Machine-learning estimates, not calculations

## Ho(101̄1) (P6₃/mmc) deposited on RuAl(110) (Pm3̄m)
ML-estimated r²SCAN+rVV10 results
W_sep: 3.54 J m-2

## AgCl(100) (Fm3̄m) deposited on ZnGa₂O₄(100) (Fd3̄m)
ML-estimated r²SCAN+rVV10 results
W_sep: 0.7 J m-2

## Pt₂Si(112) (I4/mmm) deposited on Na(100) (Im3̄m)
ML-estimated r²SCAN+rVV10 results
W_sep: 1.96 J m-2

## C(0001) (P6₃/mmc) deposited on Ti₂GaC(0001) (P6₃/mmc)
ML-estimated r²SCAN+rVV10 results
W_sep: 2.27 J m-2

## NbAs₂(001) (C2/m) deposited on Ca₂ZnN₂(001) (I4/mmm)
ML-estimated r²SCAN+rVV10 results
remark: this method failed a lab check: work of separation
W_sep: 1.51 J m-2

## SrNb₄O₆(001) (P4/mmm) deposited on ScAl₃(100) (Pm3̄m)
ML-estimated r²SCAN+rVV10 results
W_sep: 1.83 J m-2

## CeO₂(111) (Fm3̄m) deposited on Rb₂S₃(110) (Cmc2₁)
ML-estimated r²SCAN+rVV10 results
W_sep: 0.39 J m-2

## SrMg₂As₂(101̄1) (P3̄m1) deposited on BaMg₂Sb₂(0001) (P3̄m1)
ML-estimated r²SCAN+rVV10 results
W_sep: 0.86 J m-2

## I-4 Ni3P(100) on Pm-3m VIr3(100)
ML-estimated r²SCAN+rVV10 results
W_sep: 4.71 J m-2

## NbSe₂(0001) (P6₃/mmc) deposited on Cu₂CdSiS₄(110) (Pmn2₁)
ML-estimated r²SCAN+rVV10 results
remark: this method failed a lab check: work of separation
W_sep: 0.34 J m-2

## Cu₃Sn(100) (Pmmn) deposited on HfS₃(001) (P2₁/m)
ML-estimated r²SCAN+rVV10 results
remark: this method failed a lab check: work of separation
W_sep: 0.46 J m-2

## V₃Si(111) (Pm3̄n) deposited on Li(110) (Im3̄m)
ML-estimated r²SCAN+rVV10 results
W_sep: 2.01 J m-2